Estimated by a model fitted to DFT

Crystal	Space group	Case	Functional	Remark	Result
monoclinic hafnium(IV) oxide	-	C–Li defect pair (C_Hf–Li_i)	ML-estimated HSE06	-	binding energy (positive if they attract) (C_Hf(-4) + Li_i(+1) → C_Hf–Li_i(-3)) 2.8 eV
alpha-Al2O3	R-3c	Te on O's site next to interstitial Cu	estimated HSE06	shallow levels aren't counted	transition level above valence band (+1/-1) 7.04 eV
wurtzite gallium mononitride	P6_3mc	F–O defect pair (F_i–O_i)	ML-estimated HSE06	-	binding energy (positive if they attract) (F_i(-1) + O_i(-2) → F_i–O_i(-3)) -0.23 eV
4H-carborundum	P6_3mc	Be on the C site next to vanadium on the Si site	surrogate HSE06	shallow levels aren't counted	transition level above valence band (+1/0) 0.44 eV